Ni3In2O5Se (P63cm) was studied in ML-r²SCAN, where its static dielectric constant κ equals 13.1.
Within ML-r2SCAN and PBEsol+U, VB2Se4 (P-42m) is found to have a static dielectric constant κ of 10.1.
LaAsO3 (R3m) was studied in ML-r²SCAN, where its static dielectric constant κ equals 8.9.
Within ML-r2SCAN and r2SCAN+rVV10, Sc2OS2 (Immm) is found to have a static dielectric constant κ of 16.8.
NaNO3 (R-3c) was studied in ML-r²SCAN, where its static dielectric constant κ equals 4.82.
GaAlSb2 (P-4m2) was studied in ML-r²SCAN, where its static dielectric constant κ equals 13.8.
Within ML-r2SCAN+U+rVV10 and HSE06, CsCoCl3 (P63/mmc) is found to have a static dielectric constant κ of 6.39.
Within ML-r²SCAN, Sb2O5 (P212121) is found to have a static dielectric constant κ of 10.5.